Machine-learning estimates, not calculations

| crystal | theory | remark | ideal work of separation [J m⁻²] |
|---|---|---|---|
| HfSi (210) on an InBr (010) substrate | ML-estimated r2SCAN+rVV10 | this method failed a lab check: work of separation | 0.7 |